Approximate values from a learned model for known or invented materials (not simulated directly).

the YxBi1−xScO3 (x = 0.5)–K0.5Na0.5Nb0.5Sb0.5O3 heterointerface (substrate: AgNbO3(001)) was studied in an ML model of a dielectric-dependent hybrid with spin–orbit coupling (remark: this method failed a lab check), where its CBO (second layer − the first layer) equals -0.7 eV.
Within an ML model of a dielectric-dependent hybrid with spin–orbit coupling, the β-(InxGa1−x)2O3 (x = 0.125)–β-AlGaO3 heterointerface (substrate: β-Al0.25In0.25Ga1.5O3(010)) (remark: this method failed a lab check) is found to have a CBO (second layer − the first layer) of 1.2 eV.
Within an ML model of a dielectric-dependent hybrid with spin–orbit coupling, the β-Al1.25In0.5Ga0.25O3–β-(AlxIn1−x)2O3 (x = 0.375) heterointerface (substrate: β-Al0.5Ga1.5O3(001)) (remark: this method failed a lab check) is found to have a CBO (second layer − the first layer) of -0.7 eV.
Within an ML model of a dielectric-dependent hybrid with spin–orbit coupling, the BaxPb1−xTiO3 (x = 0.5)–BaxSr1−xZrO3 (x = 0.5) heterointerface (substrate: BaSnO3(001)) (remark: this method failed a lab check) is found to have a CBO (second layer − the first layer) of 1.8 eV.
Within an ML model of a dielectric-dependent hybrid with spin–orbit coupling, the LaxBi1−xLuO3 (x = 0.5)–KNbxSb1−xO3 (x = 0.75) heterointerface (substrate: La0.5Bi0.5LuO3(001)) (remark: this method failed a lab check) is found to have a CBO (second layer − the first layer) of -1.9 eV.
the SrxPb1−xHfO3 (x = 0.5)–NaSbO3 heterointerface (substrate: KNb0.5Sb0.5O3(001)) was studied in an ML model of a dielectric-dependent hybrid with spin–orbit coupling (remark: this method failed a lab check), where its CBO (second layer − the first layer) equals -2.5 eV.
the KTaO3–SrZrO3 heterointerface (substrate: LaScO3(001)) was studied in an ML model of a dielectric-dependent hybrid with spin–orbit coupling (remark: this method failed a lab check), where its CBO (second layer − the first layer) equals 1.8 eV.
K0.5Ag0.5NbO3/KTa0.5Sb0.5O3 on Ba0.5Sr0.5HfO3(001) was studied in an ML model of a dielectric-dependent hybrid with spin–orbit coupling (remark: this method failed a lab check), where its CBO (second layer − the first layer) equals 1.1 eV.
the SrTiO3–Sr0.5Pb0.5Hf0.75Sn0.25O3 heterointerface (substrate: SrTiO3(001)) was studied in an ML model of a dielectric-dependent hybrid with spin–orbit coupling (remark: this method failed a lab check), where its CBO (second layer − the first layer) equals 1.2 eV.
the β-(InxGa1−x)2O3 (x = 0.25)–β-AlInxGa1−xO3 (x = 0.5) heterointerface (substrate: β-AlGaO3(−201)) was studied in an ML model of a dielectric-dependent hybrid with spin–orbit coupling (remark: this method failed a lab check), where its CBO (second layer − the first layer) equals 0.4 eV.
Within an ML model of a dielectric-dependent hybrid with spin–orbit coupling, the AgSbO3–BaZrxTi1−xO3 (x = 0.5) heterointerface (substrate: SrZr0.25Sn0.75O3(001)) (remark: this method failed a lab check) is found to have a CBO (second layer − the first layer) of 2.5 eV.
Within an ML model of a dielectric-dependent hybrid with spin–orbit coupling, the Ca0.5Pb0.5Zr0.75Hf0.25O3–KTaxNb1−xO3 (x = 0.5) heterointerface (substrate: SrSnO3(001)) (remark: this method failed a lab check) is found to have a CBO (second layer − the first layer) of -2.1 eV.
Within an ML model of a dielectric-dependent hybrid with spin–orbit coupling, the LaxY1−xInO3 (x = 0.5)–KxAg1−xNbO3 (x = 0.5) heterointerface (substrate: SrZr0.5Hf0.5O3(001)) (remark: this method failed a lab check) is found to have a CBO (second layer − the first layer) of -1.7 eV.
SrSnO3/LaAl0.25Lu0.75O3 on KTa0.25Nb0.75O3(001) was studied in an ML model of a dielectric-dependent hybrid with spin–orbit coupling (remark: this method failed a lab check), where its CBO (second layer − the first layer) equals 3.1 eV.
the β-Ga2O3–β-Al0.75In0.5Ga0.75O3 heterointerface (substrate: β-In0.25Ga1.75O3(001)) was studied in an ML model of a dielectric-dependent hybrid with spin–orbit coupling (remark: this method failed a lab check), where its CBO (second layer − the first layer) equals 0.2 eV.
the PbHfO3–KNbO3 heterointerface (substrate: LaScO3(001)) was studied in an ML model of a dielectric-dependent hybrid with spin–orbit coupling (remark: this method failed a lab check), where its CBO (second layer − the first layer) equals -1.2 eV.
Within an ML model of a dielectric-dependent hybrid with spin–orbit coupling, the β-(AlxIn1−x)2O3 (x = 0.75)–β-AlInxGa1−xO3 (x = 0.5) heterointerface (substrate: β-Al0.25In0.25Ga1.5O3(010)) (remark: this method failed a lab check) is found to have a CBO (second layer − the first layer) of -0.8 eV.
the β-(AlxGa1−x)2O3 (x = 0.25)–β-(AlxGa1−x)2O3 (x = 0.625) heterointerface (substrate: β-Al0.25In0.25Ga1.5O3(010)) was studied in an ML model of a dielectric-dependent hybrid with spin–orbit coupling (remark: this method failed a lab check), where its CBO (second layer − the first layer) equals 0.8 eV.
Within an ML model of a dielectric-dependent hybrid with spin–orbit coupling, the KTaxSb1−xO3 (x = 0.25)–SrZrxHf1−xO3 (x = 0.5) heterointerface (substrate: BaSn0.25Ti0.75O3(001)) (remark: this method failed a lab check) is found to have a CBO (second layer − the first layer) of 3.5 eV.
the SrxCa1−xHfO3 (x = 0.5)–BaHfxSn1−xO3 (x = 0.5) heterointerface (substrate: Ba0.5Pb0.5Hf0.5Ti0.5O3(001)) was studied in an ML model of a dielectric-dependent hybrid with spin–orbit coupling (remark: this method failed a lab check), where its CBO (second layer − the first layer) equals 0.3 eV.
Within an ML model of a dielectric-dependent hybrid with spin–orbit coupling, SrHf0.75Ti0.25O3/AgTaO3 on Ba0.5Pb0.5SnO3(001) (remark: this method failed a lab check) is found to have a CBO (second layer − the first layer) of -0.8 eV.
Within an ML model of a dielectric-dependent hybrid with spin–orbit coupling, the SrSnO3–KxAg1−xNbO3 (x = 0.5) heterointerface (substrate: KNbO3(001)) (remark: this method failed a lab check) is found to have a CBO (second layer − the first layer) of -0.8 eV.
Within an ML model of a dielectric-dependent hybrid with spin–orbit coupling, NaTaO3/Sr0.5Pb0.5SnO3 on SrHf0.75Sn0.25O3(001) (remark: this method failed a lab check) is found to have a CBO (second layer − the first layer) of -0.2 eV.
Within an ML model of a dielectric-dependent hybrid with spin–orbit coupling, the La0.5Bi0.5Al0.75Sc0.25O3–KNbxSb1−xO3 (x = 0.75) heterointerface (substrate: La0.5Bi0.5InO3(001)) (remark: this method failed a lab check) is found to have a CBO (second layer − the first layer) of -1.3 eV.
the PbTiO3–SrSnxTi1−xO3 (x = 0.25) heterointerface (substrate: SrTiO3(001)) was studied in an ML model of a dielectric-dependent hybrid with spin–orbit coupling (remark: this method failed a lab check), where its CBO (second layer − the first layer) equals 0.2 eV.
the β-AlGaO3–β-AlxIn1−xGaO3 (x = 0.75) heterointerface (substrate: β-Al1.5Ga0.5O3(−201)) was studied in an ML model of a dielectric-dependent hybrid with spin–orbit coupling (remark: this method failed a lab check), where its CBO (second layer − the first layer) equals -0.4 eV.
Within an ML model of a dielectric-dependent hybrid with spin–orbit coupling, LaSc0.25Y0.75O3/PbTiO3 on BiSc0.25In0.75O3(001) (remark: this method failed a lab check) is found to have a CBO (second layer − the first layer) of -3.3 eV.
Within an ML model of a dielectric-dependent hybrid with spin–orbit coupling, the β-AlxIn1−xGaO3 (x = 0.5)–β-Al0.25In0.5Ga1.25O3 heterointerface (substrate: β-Al0.25In0.25Ga1.5O3(010)) (remark: this method failed a lab check) is found to have a CBO (second layer − the first layer) of -0.2 eV.
Within an ML model of a dielectric-dependent hybrid with spin–orbit coupling, the SrxCa1−xZrO3 (x = 0.5)–LaxY1−xScO3 (x = 0.5) heterointerface (substrate: SrHf0.75Sn0.25O3(001)) (remark: this method failed a lab check) is found to have a CBO (second layer − the first layer) of 0.8 eV.
the β-(AlxGa1−x)2O3 (x = 0.25)–β-AlxIn1−xGaO3 (x = 0.75) heterointerface (substrate: β-Al0.5Ga1.5O3(−201)) was studied in an ML model of a dielectric-dependent hybrid with spin–orbit coupling (remark: this method failed a lab check), where its CBO (second layer − the first layer) equals 0.2 eV.
Within an ML model of a dielectric-dependent hybrid with spin–orbit coupling, the KxAg1−xTaO3 (x = 0.5)–BaZrO3 heterointerface (substrate: PbHfO3(001)) (remark: this method failed a lab check) is found to have a CBO (second layer − the first layer) of 1.3 eV.
the SrHfO3–CaxPb1−xSnO3 (x = 0.5) heterointerface (substrate: K0.5Na0.5Nb0.5Sb0.5O3(001)) was studied in an ML model of a dielectric-dependent hybrid with spin–orbit coupling (remark: this method failed a lab check), where its CBO (second layer − the first layer) equals -1.7 eV.